amorphous In38Zn30Sn26Hf6 oxide | ML-r²SCAN (remark: a learned potential made the glass) | low-frequency dielectric constant: 15.7
VMn2CrO6 (space group P1) | ML-r²SCAN+U (remark: without LO-TO splitting) | ω_max(Γ): 682 1/cm
Ag3BO3 (space group P2_1/c) | ML-HSE | estimated VBM–CBM gap: 1.77 eV
crystalline Ti3Mo on amorphous ZrO2 | ML-r²SCAN (remark: a learned potential made the glass) | unrelaxed work of separation: 4.48 J m-2